Surrogate-model predictions for real and hypothetical materials (not first-principles results):

At the ML-r2SCAN+U level, MgCo2(PO4)2Br2 (No. 2) shows an elastic stiffness C66 of 30.4 GPa.

According to ML-r2SCAN meta-GGA, Hf4InAl (No. 12) has an elastic stiffness C66 of 83.0 GPa.

According to ML-r2SCAN meta-GGA, Sc2Rh4GaSn (P4/mmm) has an elastic stiffness C66 of 56.0 GPa.

At the ML-r2SCAN meta-GGA level, YAlIn6 (No. 123) shows an elastic stiffness C66 of 17.3 GPa.

According to ML-r2SCAN meta-GGA, CrO3 (No. 33) has an elastic stiffness C66 of 10.5 GPa.

At the ML-r2SCAN meta-GGA level, Pd4PtLa5 (No. 123) shows an elastic stiffness C66 of 20.1 GPa.

At the ML-r2SCAN meta-GGA level, Ti4Ag5Zn (No. 123) shows an elastic stiffness C66 of 30.5 GPa.

At the ML-r2SCAN+U level, VWO4 (No. 113) shows an elastic stiffness C66 of 204.6 GPa.

According to ML-r2SCAN meta-GGA, BaPrN (No. 12) has an elastic stiffness C66 of 12.5 GPa.

At the ML-r2SCAN+rVV10 level, C8H14N2O9Cd (No. 15) shows an elastic stiffness C66 of 10.0 GPa.

At the ML-r2SCAN meta-GGA level, Ba2NbN3 (No. 36) shows an elastic stiffness C66 of 21.4 GPa.

According to ML-r2SCAN meta-GGA, Zr3Ti2 (No. 15) has an elastic stiffness C66 of 38.8 GPa.

According to ML-r2SCAN+rVV10, Au2PbS3 (Cmc21) has an elastic stiffness C66 of 8.0 GPa.

According to ML-r2SCAN meta-GGA, Rh2HfAl (P4/mmm) has an elastic stiffness C66 of 106.5 GPa.

According to ML-r2SCAN+rVV10, Sr3ZnSb (Cmmm) has an elastic stiffness C66 of 17.9 GPa.

According to ML-r2SCAN meta-GGA, Hf6Sc4Hg2BiP5 (No. 140) has an elastic stiffness C66 of 77.6 GPa.

According to ML-r2SCAN meta-GGA, YbNi2Ga3 (No. 63) has an elastic stiffness C66 of 47.9 GPa.

According to ML-r2SCAN meta-GGA, NdMgNi4H4 (No. 31) has an elastic stiffness C66 of 50.8 GPa.

According to ML-r2SCAN+rVV10 and r2SCAN, RaCaMgAsP (Cmc21) has an elastic stiffness C66 of 40.8 GPa.

At the ML-r2SCAN+rVV10 and r2SCAN level, Cu2BeSnSe4 (No. 5) shows an elastic stiffness C66 of 41.4 GPa.

According to ML-r2SCAN meta-GGA, ZrAlCuSiGe (No. 35) has an elastic stiffness C66 of 84.9 GPa.

According to ML-r2SCAN meta-GGA, IrRu2 (No. 139) has an elastic stiffness C66 of 196.7 GPa.

According to ML-r2SCAN+U, CaMn2Si4O12 (P1) has an elastic stiffness C66 of 60.2 GPa.

At the ML-r2SCAN+rVV10 level, In2SnSe (No. 122) shows an elastic stiffness C66 of 26.2 GPa.

At the ML-r2SCAN meta-GGA level, KCr5S8 (No. 12) shows an elastic stiffness C66 of 39.4 GPa.

At the ML-r2SCAN meta-GGA level, TaSc7 (No. 12) shows an elastic stiffness C66 of 36.9 GPa.

According to ML-r2SCAN meta-GGA, CdTi4S8 (No. 12) has an elastic stiffness C66 of 39.4 GPa.

According to ML-r2SCAN meta-GGA, CaPd5Si (P4/mmm) has an elastic stiffness C66 of 74.5 GPa.

According to ML-r2SCAN meta-GGA, Re3S4Br (No. 14) has an elastic stiffness C66 of 17.2 GPa.

According to ML-r2SCAN meta-GGA, Ba2CaAg (No. 62) has an elastic stiffness C66 of 7.6 GPa.

At the ML-r2SCAN meta-GGA level, YMgFe4Cu3Ir3 (No. 6) shows an elastic stiffness C66 of 67.8 GPa.

According to ML-r2SCAN+rVV10, InSb3As6 (No. 11) has an elastic stiffness C66 of 22.6 GPa.